Surrogate-model predictions

Fm-3m Pd(111) on R-3m BaNiF6(11-20); ML-r²SCAN+rVV10 (remark: this method failed a lab check: work of separation); interfacial work of separation: 1.12 J/m²
ZnCl2(010)/CdSnP2(101); ML-r²SCAN+rVV10; interfacial work of separation: 0.7 J/m²
NiSi2(110)/Ta3B2(100); ML-r²SCAN+rVV10; interfacial work of separation: 3.56 J/m²
LuNiSb(110)/LaCrO3(001); ML-r²SCAN+rVV10; interfacial work of separation: 1.79 J/m²